NaNi$_2$CoO$_4$ [P2$_1$/m, no. 11], chlorine interstitial, at the defect's most favorable μ limit / ML-r2SCAN with HSE06 band edges (remark: further charges may be stable) / formation energy with Fermi level in mid gap 6.9 eV
MgSn$_2$O$_3$ [Pnma, no. 62], antimony dopant on a tin site, at the defect's most favorable μ limit / ML-r2SCAN with HSE06 band edges (remark: further charges may be stable) / formation energy with Fermi level in mid gap 0.7 eV
C$_6$H$_8$CaO$_7$ [C2/m, no. 12], nitrogen dopant on a hydrogen site / an ML model of the study of a defect (r2SCAN, against HSE06's band edges) (remark: further charges may be stable) / defect's formation energy in mid-gap, under the growth that favours it 1.1 eV
Ba2CdS3 [Pnma], In on Cd's site / an ML model of the study of a defect (r2SCAN+rVV10, against HSE06's band edges) (remark: further charges may be stable) / defect's formation energy in mid-gap, under the growth that favours it -0.3 eV